## SrMn2As2 in P-3m1
ML-r2SCAN+rVV10 shifted to the HSE06 gap results
refractive index at 589 nm: 3.7

## AgGe2SiF8 in #2
ML-r2SCAN shifted to the HSE06 gap results
refractive index at 589 nm: 1.7

## Y4Ca2Ra2S5O5 in #5
ML-r2SCAN+U shifted to the HSE06 gap results
refractive index at 589 nm: 2.2

## K4Rb3Mg2AsCl14 in P-1
ML-r2SCAN+rVV10 shifted to the HSE06 gap results
refractive index at 589 nm: 1.8

## H3O7UNb in #14
ML-r2SCAN+rVV10 shifted to the HSE06 gap results
refractive index at 589 nm: 2.0

## Ca4Sb2IBr in P2/m
ML-r2SCAN+rVV10 shifted to the HSE06 gap results
refractive index at 589 nm: 3.0

## Rb5SbO5 in #12
ML-r2SCAN shifted to the HSE06 gap results
refractive index at 589 nm: 1.8

## HfBa6O8 in #225
ML-r2SCAN shifted to the HSE06 gap results
refractive index at 589 nm: 1.9

## Pb3V2O8 in P21/c
ML-r2SCAN shifted to the HSE06 gap results
refractive index at 589 nm: 2.3

## TiLaSbS6 in #182
ML-r2SCAN+rVV10 shifted to the HSE06 gap results
refractive index at 589 nm: 3.4

## CrTi2Ca3Na3N3O14 in #2
ML-r2SCAN+U shifted to the HSE06 gap results
refractive index at 589 nm: 2.0

## IrAgCs2Br6 in #122
an ML model of an independent-particle absorption spectrum (r2SCAN+rVV10, shifted to HSE06's gap) results
refractive index at 589 nm: 2.2